Estimated by a model fitted to DFT

Task: estimate the surrogate r2SCAN+rVV10 result for α-Al(111) deposited on B2 PrMg(111).
Answer: work of separation (WoS) 2.23 J/m^2

Q: What does surrogate r2SCAN+rVV10 give for B2 TiRe(110) deposited on orthorhombic perovskite NaMgF3(001) (remark: this method failed a lab check: work of separation)?
A: The work of separation (WoS) is 0.95 J/m^2.

Task: estimate the surrogate r2SCAN+rVV10 result for α-Po(100) deposited on hexagonal Hf(0001).
Answer: work of separation (WoS) 2.7 J/m^2

Q: What does surrogate r2SCAN+rVV10 give for WC-type MoP(10-11) deposited on hexagonal Y5Ge3(10-10)?
A: The work of separation (WoS) is 3.39 J/m^2.

Q: What does surrogate r2SCAN+rVV10 give for rutile RuO2(101) deposited on tetragonal ZnCN2(100) (remark: this method failed a lab check: work of separation)?
A: The work of separation (WoS) is 0.87 J/m^2.

Task: estimate the surrogate r2SCAN+rVV10 result for Pnma PdGe(101) on Pm-3m TmAu(100).
Answer: work of separation (WoS) 3.18 J/m^2

Q: What does surrogate r2SCAN+rVV10 give for I41/amd Sn(100) on P-31m CdAs2O6(10-11) (remark: this method failed a lab check: work of separation)?
A: The work of separation (WoS) is 0.77 J/m^2.

Q: What does surrogate r2SCAN+rVV10 give for Pd(111) on N-ended Ti3AlN(001) (antiperovskite structure) (remark: this method has passed no lab check, and failed one on pairs that react)?
A: The interfacial cleavage energy is 4.1 J/m^2.

Q: What does surrogate r2SCAN+rVV10 give for monoclinic MoO2(010) deposited on L12 NbIr3(111)?
A: The work of separation (WoS) is 2.78 J/m^2.

Task: estimate the surrogate r2SCAN+rVV10 result for rhombohedral NaLuS2(0001) deposited on rhombohedral InSe(0001).
Answer: work of separation (WoS) 0.25 J/m^2

Task: estimate the surrogate r2SCAN+rVV10 result for cubic TiRu(100) deposited on hexagonal Mg(0001).
Answer: work of separation (WoS) 3.35 J/m^2

Task: estimate the surrogate r2SCAN+rVV10 result for tetragonal Ti5Si4(100) deposited on tetragonal Ta3B2(100).
Answer: work of separation (WoS) 4.89 J/m^2

Task: estimate the surrogate r2SCAN+rVV10 result for tetragonal TaO2(110) deposited on hexagonal TaSi2(0001).
Answer: work of separation (WoS) 2.02 J/m^2

Task: estimate the surrogate r2SCAN+rVV10 result for orthorhombic HfTe5(010) deposited on tetragonal MoSi2(101).
Answer: work of separation (WoS) 0.7 J/m^2

Task: estimate the surrogate r2SCAN+rVV10 result for orthorhombic NiSi(011) deposited on face-centered cubic Ni(111).
Answer: work of separation (WoS) 3.79 J/m^2

Task: estimate the surrogate r2SCAN+rVV10 result for Pmmn Cu3Al(001) on Pm-3m NbO(100).
Answer: work of separation (WoS) 3.23 J/m^2